an ML model of the study of adsorption in HSE06 (starting from r2SCAN's structures) gives the (010) surface of Zr5Pd5V2Au8 [P2/c] a ΔE_Cl* (HSE06) of -1.8 eV. ML-HSE06 + SOC predicts that the interface of AlP$_{1-x}$Sb$_x$ (x = 0.75) with GaAs$_{1-x}$Sb$_x$ (x = 0.875) on a (001) InP substrate (remark: this method failed a lab check) has a valence band offset (AlP$_{0.25}$Sb$_{0.75}$ relative to GaAs$_{0.125}$Sb$_{0.875}$) of -0.6 eV. ML-DFT-r2SCAN gives Zn$_2$HgBaS$_4$ (102) [I$\bar{4}$2m] (from the bulk band edges) an E$_{vac}$ − E$_{VBM}$ of 5.4 eV. an ML model of an optimally tuned hybrid with spin-orbit coupling gives AlZnSbTe [Pca2$_1$] a predicted VBM–CBM gap of 2.2 eV. ML-DFT-r2SCAN gives RbAgSO4 [P31c] an electron effective mass of 0.6 m₀. ML-DFT-HSE06 gives hydrogen at an interstitial site in VScO$_4$ [Cmcm] (remark: further charges may be stable) a donor level (+/0) above E$_v$ of 3.1 eV. ML-r2SCAN+rVV10 gives Ru$_7$NpLi$_8$Rb$_{16}$Cl$_{48}$ [C222] an electron effective mass of 21 m₀. ML-DFT-r2SCAN predicts that In$_4$ZnLa (100) [P2$_1$/m] has a work function φ of 4.0 eV. ML-r2SCAN with HSE06 band edges predicts that TaPt$_2$ in contact with ZnSe(001) (remark: this method failed a lab check) has an n-type Schottky barrier of 1.3 eV. ML-r2SCAN with HSE06's shift predicts that a-TeLaTiO$_x$ (Te:La:Ti = 48:36:16) (remark: a learned potential made the glass; this method failed a lab check) has a predicted E$_g$ (Tauc) of 3.8 eV. ML-DFT-r2SCAN predicts that Cu$_2$RaGeS$_4$ (001) [I$\bar{4}$2m] has a surface formation energy of 0.3 J/m2. ML-DFT-r2SCAN gives FeTi/a-HfO$_2$ (remark: a learned potential made the glass) a W$_{sep}$ (unrelaxed) of 3.6 J/m2. ML-DFT-r2SCAN predicts that Ga$_4$Co$_{13}$Y$_6$ [Im$\bar{3}$m] has an intraband plasma frequency of 2.0 eV. ML-DFT-HSE06 predicts that Zn$_3$Ge$_3$Bi$_2$Pt$_8$ [C2] has a predicted VBM–CBM gap of 0.0 eV. ML-DFT-r2SCAN predicts that Pm$_{30}$MgN$_{30}$S [R$\bar{3}$] (remark: 4f levels left out) has a predicted VBM–CBM gap of 0.4 eV. ML-DFT-r2SCAN gives Er$_3$Si$_5$ in contact with AlGaSb$_2$(110) an energy per unit interface area of 0.2 J/m2. ML-DFT-r2SCAN gives AgNaBaGe$_2$S$_5$ [P$\bar{1}$] (remark: without LO-TO splitting) a highest Γ-point phonon frequency of 408 1/cm. ML-r2SCAN+rVV10 predicts that Ba2AuAs [Fm-3m] (temperature: 300) has an average lattice thermal conductivity κ$_L$ at room temperature without isotope scattering (Boltzmann transport equation, r2SCAN) of 1.1 W/mK. ML-HSE06 + SOC gives the interface of Al$_x$Ga$_{1-x}$As (x = 0.1875) with Ge on a (001) GaAs substrate (remark: this method failed a lab check) a valence band offset (Al$_{0.1875}$Ga$_{0.8125}$As relative to Ge) of -0.7 eV. ML-DFT-r2SCAN gives Ba3Zr2S7 [Cmcm] a formation energy of -2.2 eV atom⁻¹. ML-r2SCAN+rVV10 predicts that Cmce LaOS(201) on P212121 BaGeO3(001) (remark: this method failed a lab check) has an interfacial work of separation of 0.8 J/m2. ML-DFT-r2SCAN predicts that WCdRh2O6 [R3] has a predicted VBM–CBM gap of 0.8 eV. an ML model of the study of adsorption in HSE06 (starting from r2SCAN+rVV10's structures) gives W$_2$Sc$_5$Pd$_2$N$_6$ (0001) [R3m] a ΔE_H* (HSE06) of -0.4 eV. ML-DFT-r2SCAN predicts that La2HfAlN [P4/mmm] has a formation energy of -0.8 eV atom⁻¹.